# A fitted model's guesses for materials that may not exist (not simulated directly)

Calculations on AlAs0.25P0.3125Sb0.4375/Hg0.3125Cd0.6875S0.625Se0.375 on InP(001) with ML-HSE06 with spin–orbit coupling (remark: this method failed a lab check) yield a conduction band offset ΔE$_c$ (positive if lower in the first layer) of -1.07 eV.
With ML-HSE06, we obtain for Pb2F3Cl in C2/m an estimated band gap of 5.05 eV.
Calculations on a-GeAlO$_x$N$_y$ (Ge:Al = 59:41, O:N = 90:10) with an ML model of a learned potential yield a density of 3.44 g/cc.
Calculations on Pm-3m CuAu3(111) on I-42d MgSiAs2(110) with ML-r2SCAN+rVV10 with HSE06 band edges (remark: this method failed a lab check) yield an electron Schottky barrier of 0.82 eV.
With ML-r2SCAN, we obtain for Cd$_3$Bi$_2$O$_6$ in P$\bar{1}$ a conduction-band effective mass of 1.24 mₑ.
Calculations on diamond(100) with a calcium monosilicide overlayer with ML-r2SCAN with HSE06 band edges (remark: this method failed a lab check) yield an electron Schottky barrier of 4.17 eV.
Calculations on thallium trifluoride in Pmma with ML-r2SCAN yield an orientation-averaged linear expansion coefficient α(300 K) of 19.0 ppm/K.
With ML-r2SCAN+rVV10 with HSE06 band edges, we obtain for Sb incorporated on the Te sublattice (Sb$_{\mathrm{Te}}$) in AuLaBaTeSe$_2$ in Cmcm (defect formation energy minimized over growth conditions) (remark: further charges may be stable) a formation energy (E$_F$ = E$_g$/2) of 1.30 eV.
Calculations on a-Si$_{0.6}$P$_{0.29}$Sr$_{0.11}$O$_{2.035}$ with ML-r2SCAN with HSE06's shift (remark: a learned potential made the glass; this method failed a lab check) yield an estimated E$_{Tauc}$ of 7.31 eV.
Calculations on the (01-15) surface of Hf2CuZn3 in R-3m with ML-r2SCAN yield a workfunction of 4.04 eV.
Calculations on Ga$_2$ZrSe$_2$I$_4$ in P2$_1$ with ML-r2SCAN yield an incompressibility of 10.3 GPa.
With an ML model of the study of a defect (r2SCAN, against HSE06's band edges), we obtain for interstitial Na in Zr3N4 in Pnma (remark: further charges may be stable) an energy of formation of the defect with the Fermi energy at the gap centre, in the growth limit that favours it of 3.36 eV.
With ML-r2SCAN+U, we obtain for Co$_3$B$_7$O$_{13}$F in R3c an effective hole mass of 17.1 mₑ.
Calculations on W$_2$LaSbO$_9$ in Cmm2 with ML-r2SCAN yield an electronic contribution to the dielectric constant from r2SCAN of 4.01.
With ML-r2SCAN+rVV10, we obtain for a-In$_{0.53}$Hf$_{0.34}$W$_{0.13}$O$_{1.865}$ (remark: a learned potential made the glass) a ΔE$_f$ of -2.55 eV/atom.
With ML-r2SCAN, we obtain for amorphous Mg41Si25Al25Hf9 oxynitride with 31% N (remark: a learned potential made the glass) a static k value of 10.2.